Estimates, from a fitted model

# ML-estimated band gap [eV]; ML-estimated highest optical mode frequency [THz]; ML-estimated thermal conductivity [W m⁻¹ K⁻¹]; ML-estimated T_m [K]; ML-estimated Debye temperature θ_D [K]
ClH2LaO5Tm2: 5.43, 58, 2.03, 1559, 329
Ti2I6O19: 3.35, 25, 1.39, 796, 288
Br6InK2Na: 3.40, 6.6, 0.61, 793, 152
Ge0.9Si0.1O2: 5.14, 31, 8.0, 1329, 415
W17.95Mo0.05O49: 2.33, 29, 17.8, 1848, 394
Ba0.9Sr0.1La2ZnO5: 4.73, 19, 1.78, 1986, 375
Ag2SiTe4Zn (I-4, tetragonal): 1.61, 10, 0.74, 1002, 180
Ba2YCu4.98Ag0.02S6: 1.89, 10, 0.81, 1442, 287
Y3BiO6: 3.29, 19, 2.07, 2043, 390
LiO12Ru3Y4: 0.55, 21, 3.25, 1829, 471
La3Ga0.25In0.75Ge0.5S7: 2.57, 12, 1.00, 1567, 279
CsNbW0.97S0.03O6: 3.41, 32, 1.47, 1553, 325
Mg3Na2S4: 4.23, 12, 2.70, 1385, 380
Al6Br22K3Rb: 5.56, 12, 0.52, 500, 127
Cs2AgBi0.2Sb0.8Br6: 2.14, 5.6, 0.358, 803, 139
SbO2NCl6: 2.62, 42, 0.90, 296, 156
VTa0.75Nb2.25S6: 0.15, 13, 3.22, 1702, 399
Bi3.9Sb0.1O7 (P-1, triclinic): 2.43, 20, 1.23, 1224, 242
IPTe: 1.57, 11, 1.82, 588, 145
Ca1.85Eu0.15Si: 1.09, 8.5, 1.44, 1491, 338
Gd3S7Sc2 (C2/m, monoclinic): 1.90, 11, 1.48, 1801, 309
NaSn3Te5: 0.57, 5.1, 1.43, 778, 150
Cl10K2P2Pd: 2.80, 15, 0.91, 497, 157
AgS3TlZr: 1.48, 9.9, 0.66, 1179, 197